Estimates, from a fitted model

Columns: ML-estimated refractive index; ML-estimated band gap energy [electron volts]
Cl12 Co1 Rb2 Re2 is 1.92, 1.8
Cl2 O3 S1 Zn2 is 1.67, 5.5
K2CrTe4 is 3.12, 0.66
O5 Pt1 Sm2 Sr1 is 2.25, 2.9
ordered K₀.₅Cs₀.₅Cl is 1.54, 8.2
Be1 S3 Zn2 is 2.29, 4.3
Cu0.194Zn0.776Mg0.014Fe0.01Ca0.006CO3 is 1.75, 3.4
Ag2 Cd1 O2 is 2.57, 1.7
In3 O6 Rh1 is 2.28, 2.2
Ti₀.₃Al₀.₇N₁.₁₅ is 2.47, 3.0
Ag1 H6 I1 O7 (P6₃mc) is 1.69, 3.1
In2CoN3 is 3.06, 0.9
Te5 Y2 Zr1 is 3.62, 0.34
PbZr₀.₅₇Ti₀.₄₃O₃ is 2.49, 3.6
C1 Na1 O1 P1 is 1.77, 3.5
Fe1 Ge2 H1 S6 is 2.38, 2.2
H1 O8 Sc1 Si3 (P-1) is 1.62, 7.0
Nd₀.₃Ca₀.₇MnO₃ is 2.55, 1.5
Er2 F3 Ge1 O4 Y1 is 1.88, 4.7
Nb₀.₈Ta₀.₂BO₄ is 2.27, 4.3
SrTi(SiO3)3 is 1.73, 4.4
Cl3 H4 N1 Pt1 (P6₃/mmc) is 1.90, 2.4
SrTi(GeO3)3 is 1.82, 3.9
Al0.4B0.6Sb is 3.71, 1.1
Cd1 Cs1 I3 is 1.98, 3.3
K2Ba3Mg3Si10O27 is 1.60, 6.9
Gd3Y6SbO12 is 2.21, 2.9
Cl10 H8 Pd1 Si2 Sr3 is 1.75, 4.0
Ba2 O15 P2 Si4 is 1.62, 7.7
RbGe₀.₈Si₀.₂Cl₃ is 1.71, 3.8
H12 Mn1 O14 S2 Tl2 (P2₁/c) is 1.61, 4.0